Surrogate-model predictions

Compound & Symmetry & System & Method & Remark & Result \\
\hline
zircon-type HfSiO4 & - & nitrogen on the oxygen site beside arsenic substituting for silicon & ML-estimated HSE06 & - & charge-neutral pair binding energy 4.17 eV \\
Al2O3 & - & Re on Al moving with a neighbouring V_Al carrying total charge +1, corundum & ML-HSE06 & - & migration energy 3.12 eV \\
LaAlO3 & R-3c & interstitial Au diffusion, rhombohedral, charge +1 & ML-estimated HSE06 & - & migration barrier 1.11 eV \\
4H-SiC & P63mc & Te on C's site next to vanadium (V, which isn't a vacancy) on Si's site & surrogate HSE06 & - & E$_{bind}$ (positive = bound) for (Te$_{C}$-vanadium$_{Si}$)$^{+}$ from Te$_{C}^{2+}$ + vanadium$_{Si}^{-}$ 2.02 eV \\
monoclinic ZrO2 & - & P-on-Zr substitution and an extra K atom between lattice sites side by side & ML-HSE06 & - & fixed-charge binding energy for P_Zr(+1) + K_i(+1) → P_Zr–K_i(+2) 0.52 eV \\
polar orthorhombic HfO2 & - & Ca-on-Hf substitution in the first coordination shell of B substituting for Hf & ML-estimated HSE06 & - & fixed-charge binding energy (q = 0) 1.52 eV \\
antiferrodistortive SrTiO3 & - & single O vacancy with a single Zn atom replacing Sr as its nearest neighbour & estimated HSE06 & shallow levels aren't counted & distance of the +3/+2 level below the conduction band 3.01 eV \\
wurtzite GaN & P63mc & first-neighbour pair formed by one Na atom in place of a host Ga atom and Mg at a site normally held by Ga & ML-estimated HSE06 & - & binding energy with the Fermi level at mid-gap -0.7 eV \\
β-Ga2O3 & C2/m & N on O's site next to Ta on Ga's site & surrogate HSE06 & shallow levels aren't counted & (+2/+1) level measured from the valence band maximum 1.03 eV \\
HfZrO4 & Pc & Mg at a Hf site paired with Si at a Zr site, an ordered alloy & ML-estimated HSE06 & shallow levels aren't counted & -2/-4 level, VBM-referenced 5.36 eV \\
rock-salt MgO & - & Hf at a site normally held by Mg as a nearest neighbour of Lu at a site normally held by Mg & estimated HSE06 & - & binding energy of the complex formed via Hf_Mg(0) + Lu_Mg(+1) → Hf_Mg–Lu_Mg(+1) 0.43 eV \\
diamond cubic Si & Fd-3m & S at a site normally held by Si as a nearest neighbour of an extra Cu atom between lattice sites & ML-HSE06 & - & Fermi-level-dependent binding energy at mid-gap 0.6 eV \\
wurtzite AlN & P63mc & Fe substituting for Al with Mg at a site normally held by Al as its nearest neighbour & surrogate HSE06 & - & binding energy in the neutral charge state 0.5 eV \\
zinc-blende GaAs & - & Fe substituting for Ga adjacent to the V_As defect & estimated HSE06 & shallow levels aren't counted & transition level above valence band (+2/0) 0.19 eV \\
zinc-blende AlAs & F-43m & one Li atom in place of a host Al atom with Lu on the Al sublattice as its nearest neighbour & ML-predicted HSE06 & shallow levels aren't counted & energy of the 0/-1 transition above the valence band top 0.39 eV \\
hexagonal La2O3 & - & complex of a phosphorus atom occupying a lanthanum site and a V_O vacancy & surrogate HSE06 & - & binding energy of the complex formed via P_La(-2) + v_O(+1) → P_La–v_O(-1) 1.1 eV \\
alpha-quartz SiO2 & - & nearest-neighbor pair of substitutional S on the O sublattice and substitutional Ga on the O sublattice & ML-estimated HSE06 & shallow levels aren't counted & (+1/0) level measured from the valence band maximum 3.82 eV \\
InGaZnO4 & P2/m & nearest-neighbor pair of a F_i interstitial and Mn substituting for Zn, an ordered alloy & ML-predicted HSE06 & - & defect-pair binding energy for Mn_Zn(+1) + F_i(0) → Mn_Zn–F_i(+1) 0.73 eV \\
zircon (ZrSiO$_4$) & - & complex formed by scandium incorporated on the silicon sublattice and the vanadium interstitial & surrogate hybrid DFT (HSE06) & shallow levels aren't counted & (+2/+1) CTL below the CBM 3.68 eV \\
GeO2 & - & diffusing Nb interstitials carrying total charge +2, α-quartz & estimated r2SCAN & - & hopping barrier for long-range diffusion 0.93 eV \\
sinoite (Si2N2O) & - & magnesium in place of one silicon atom next to niobium substituting for silicon & ML-HSE06 & - & binding energy, neutral complex from neutral partners 3.3 eV \\
h-BN & P63/mmc & nearest-neighbor pair of a boron vacancy and potassium on the boron site & estimated HSE06 & shallow levels aren't counted & 0/-1 thermodynamic level (from VBM) 2.08 eV \\